| compound | symmetry | functional | remark | result |
|---|---|---|---|---|
| amorphous Pb0.4Hf0.28Y0.19Ta0.13O1.57 | - | ML-r2SCAN+rVV10 | a learned potential made the glass | tensile modulus 67 GPa |
| orthorhombic KOsBeH7 (potassium osmium beryllium hydride) | C2221 | ML-HSE06 | - | electronic contribution to the dielectric constant 3.10 |
| monoclinic Na3GeTe3 | C2/c | ML-HSE06 | - | enthalpy of formation -0.76 eV/atom |
| NbCu5 | F-43m | ML-r²SCAN | - | bulk modulus 178 GPa |